Machine-learning estimates, not calculations

| formula | space group | system | functional | result |
|---|---|---|---|---|
| 3C-SiC | F-43m | Mo on C's site next to a vacancy of C | ML-HSE | binding energy Eb (Mo_C⁰ + V_C⁰ → (Mo_C-V_C)⁰, positive means attraction) 2.44 eV |
| wurtzite GaN | #186 | Y atom occupying a Ga lattice site paired with a P atom occupying a N lattice site | ML-estimated HSE | binding energy Eb (P_N⁺¹ + Y_Ga⁰ + 4 h⁺ → (P_N-Y_Ga)⁺⁵, positive means attraction) 0.24 eV |
| diamond cubic Si | Fd-3m | S on Si's site next to interstitial Co | ML-predicted HSE | binding energy Eb (neutral pair from neutral constituents, positive means attraction) 0.98 eV |
| m-HfO2 | - | Cu interstitial paired with a Nb atom occupying a Hf lattice site | ML-predicted HSE | binding energy Eb (Nb_Hf⁰ + Cu_i⁺¹ → (Nb_Hf-Cu_i)⁺¹, positive means attraction) 0.32 eV |